CrPdZn4 (space group C2/m) | ML-r2SCAN+rVV10 | longitudinal sound speed 4.62 km/s
Ca$_3$Cu$_2$Ge$_4$ (space group C2/m) | ML-r2SCAN meta-GGA | longitudinal sound speed 4.96 km/s
Sc$_2$LaMn$_2$O$_7$ (space group I4/mmm) | ML-r2SCAN+U | longitudinal sound speed 7.33 km/s
Pd$_2$S$_3$ (space group P2$_1$/m) | ML-r2SCAN meta-GGA | longitudinal sound speed 3.65 km/s
Mg$_3$Hf$_8$ (space group C2/m) | ML-r2SCAN meta-GGA | longitudinal sound speed 3.79 km/s
YCa$_2$Ni$_9$ (space group R-3m) | ML-r2SCAN meta-GGA | longitudinal sound speed 5.48 km/s
CaLa$_4$Co (space group P2$_1$/m) | ML-r2SCAN meta-GGA | longitudinal sound speed 2.68 km/s
Al$_6$Bi$_2$SbTe$_3$ (space group C2/m) | ML-r2SCAN+rVV10 | longitudinal sound speed 3.54 km/s
Ca$_2$Mg$_5$Zn$_4$Ga$_8$Ir (space group P1) | ML-r2SCAN meta-GGA | longitudinal sound speed 4.40 km/s
Ti$_4$Zn$_{28}$Ni$_{21}$Pt$_3$ (space group Cmc2$_1$) | ML-r2SCAN meta-GGA | longitudinal sound speed 5.10 km/s
CuMg$_9$O$_{10}$ (space group C2/m) | ML-r2SCAN meta-GGA | longitudinal sound speed 9.09 km/s
La$_3$Mg$_3$CuAgZn (space group P-6) | ML-r2SCAN meta-GGA | longitudinal sound speed 3.74 km/s